RbZn2InSe4 (space group Cm, monoclinic) by ML-r2SCAN+rVV10 → conduction-band effective mass 0.192 m₀